These calculated values have been blurred a little, so none is exact

monoclinic HfO2 [P21/c], Sn on the Hf site paired with Sr substituting for Hf
functional: approximate HSE06
remark: the host may rearrange around Sn_Hf–Sr_Hf(0); the host may rearrange around Sr_Hf(0)
binding energy for Sn_Hf(0) + Sr_Hf(0) → Sn_Hf–Sr_Hf(0): 0.61 eV

Hf0.5Zr0.5O2 in hafnia's polar orthorhombic form, with Hf and Zr in alternate (001) planes, single N atom replacing O immediately neighbouring substitutional Ga on the Hf site
functional: approximate HSE06
remark: Ga_Hf–N_O(+6) may not be converged; the host may rearrange around Ga_Hf(+1); the host may rearrange around N_O(+7); N_O(+7) may not be converged
binding energy (positive if they attract) (Fermi level at the host's own trapped hole's level): 1.91 eV

cuprite Cu2O, N on O's site next to a vacancy of Cu
functional: approximate HSE06
charge-conserving binding energy for N_O(0) + v_Cu(-1) → N_O–v_Cu(-1): -0.38 eV

cubic InP [F-43m], complex of Sn substituting for In and the P-on-In substitution at nearest-neighbour separation
functional: approximate HSE06
binding energy of the pair in charge state +2: -0.3 eV

α-quartz SiO2, substitutional B on the Si site with B on the Si sublattice as its nearest neighbour
functional: approximate HSE06
association energy for B_Si(-1) + B_Si(0) → B_Si–B_Si(-1): 0.3 eV

2H-MoS2 [P63/mmc], C substituting for S next to the V_S defect
functional: approximate HSE06
fixed-charge binding energy (q = 0): 1.29 eV

β-Si3N4 [P63/m], complex of C replacing a N atom and Ge in place of one Si atom
functional: approximate HSE06
binding energy (positive if they attract) (Fermi level at mid-gap): 0.65 eV

crystalline InGaZnO4, with Ga and Zn ordered in rows, complex of substitutional N on the O site and an interstitial H atom at nearest-neighbour separation
functional: approximate HSE06
binding energy (positive if they attract) (Fermi level at mid-gap): 0.89 eV

zinc-blende GaAs [F-43m], 1NN complex of the C_As substitutional defect with one Te atom in place of a host As atom
functional: approximate HSE06
complex binding energy for total charge 0: 0.52 eV

wurtzite ZnO, 1NN complex of Al at a site normally held by Zn with N on the O sublattice
functional: approximate HSE06
E_B (neutral): 0.96 eV

4H-SiC, P on the C sublattice with the Si monovacancy as its nearest neighbour
functional: approximate HSE06
remark: P_C–v_Si(0) can rearrange into a lower defect; P_C–v_Si can rearrange into a lower defect; v_Si can rearrange into a lower defect
energy gain upon P_C(+1) + v_Si(-1) → P_C–v_Si(0): 2.89 eV

C [Fd-3m], nearest-neighbour configuration of the N_C substitutional defect and the S-on-C substitution
functional: approximate HSE06
equilibrium binding energy at the valence band's top: -1.89 eV

rutile TiO2 [P42/mnm], Mg_Ti-Mg_Ti complex
functional: approximate HSE06
remark: sensitive to the host's soft mode; the host may rearrange around Mg_Ti–Mg_Ti(0)
neutral complex dissociation energy: 1.17 eV

hexagonal La2O3 [P-3m1], N on O's site next to a vacancy of O
functional: approximate HSE06
remark: the host may rearrange around N_O–v_O(+8); N_O–v_O(+8) may not be converged; the host may rearrange around N_O(+7); N_O(+7) may not be converged; a level of N_O–v_O may be missing
binding energy with the Fermi level at the host's own trapped hole's level: -0.92 eV

baddeleyite (ZrO2), Ta occupying one Zr site adjacent to the V_O defect
functional: approximate HSE06
binding energy (attraction positive) for Ta_Zr(+1) + v_O(+2) → Ta_Zr–v_O(+3): -0.54 eV

sapphire (Al2O3), Zn substituting for Al as a nearest neighbour of the C_Al substitutional defect
functional: approximate HSE06
binding energy (positive if they attract) (Fermi level at the valence band's top): 0.04 eV

bulk 2H-WS2, carbon at a sulfur site paired with a hydrogen atom at an interstitial site
functional: approximate HSE06
binding energy for all-neutral constituents: 3.45 eV

rock-salt MgO, Sc on Mg's site next to Ti on Mg's site
functional: approximate HSE06
binding energy associated with Sc_Mg(+1) + Ti_Mg(0) → Sc_Mg–Ti_Mg(+1): -0.2 eV

bixbyite Sc2O3, Mg_Sc-Mg_Sc complex
functional: approximate HSE06
fixed-charge binding energy (q = -2): -0.23 eV

zircon, ZrSiO4, substitutional F on the O site adjacent to one N atom in place of a host O atom
functional: approximate HSE06
binding energy (positive if they attract) (F_O(+1) + N_O(-1) → F_O–N_O(0)): 0.92 eV

beta-Ga2O3 [C2/m], Si occupying one Ga site and the In_Ga substitutional defect side by side
functional: approximate HSE06
binding energy for all-neutral constituents: -0.01 eV

ZnTe [F-43m], P_Te-P_Te pair
functional: approximate HSE06
association energy for P_Te(-1) + P_Te(-1) + 3 h⁺ → P_Te–P_Te(+1): 0.57 eV

silicon, P_Si-Ni_i complex
functional: approximate HSE06
binding energy (positive if they attract) (P_Si(+1) + Ni_i(0) + e⁻ → P_Si–Ni_i(0)): 0.34 eV

fluorite CaF2, Na_Ca substitution paired with a vacant F site
functional: approximate HSE06
binding energy with the Fermi level at mid-gap: 1.04 eV

zinc-blende SiGe [F-43m], complex of the Ge vacancy and P occupying one Si site at nearest-neighbour separation, an ordered alloy
functional: approximate HSE06
remark: P_Si–v_Ge(0) can rearrange into a lower defect; P_Si(+1) can rearrange into a lower defect; v_Ge(0) can rearrange into a lower defect
binding energy, neutral complex from neutral partners: 1.45 eV

zinc-blende GaSb, V_Ga defect as a nearest neighbour of the H_i defect
functional: approximate HSE06
binding energy of the complex formed via v_Ga(-2) + H_i(+1) → v_Ga–H_i(-1): 1.49 eV

wurtzite AlN, complex of C at a N site and a vacancy on the Al site
functional: approximate HSE06
remark: C_N–v_Al can rearrange into a lower defect; v_Al can rearrange into a lower defect
reaction energy gain for C_N(-1) + v_Al(-2) → C_N–v_Al(-3): -0.24 eV

diamond-cubic Ge [Fd-3m], B_Ge substitution beside As substituting for Ge
functional: approximate HSE06
complex binding energy, As_Ge(+1) + B_Ge(-1) → As_Ge–B_Ge(0): 0.35 eV

alpha-SnO, In-on-Sn substitution as a nearest neighbour of the O monovacancy
functional: approximate HSE06
stabilization energy of the pair in In_Sn(-1) + v_O(0) → In_Sn–v_O(-1): -0.04 eV

zinc-blende CdTe, Ag on Cd's site next to As on Te's site
functional: approximate HSE06
remark: the host may rearrange around As_Te(+1)
association energy for Ag_Cd(0) + As_Te(+1) + h⁺ → Ag_Cd–As_Te(+2): 0.77 eV

rutile GeO2 [P42/mnm], Si on the Ge site beside a Si_Ge substitution
functional: approximate HSE06
complex binding energy for total charge 0: 0.42 eV

zinc-blende GaP, complex of tellurium in place of one phosphorus atom and the phosphorus vacancy
functional: approximate HSE06
remark: Te_P–v_P can rearrange into a lower defect; v_P can rearrange into a lower defect
binding energy in the neutral charge state: 1.87 eV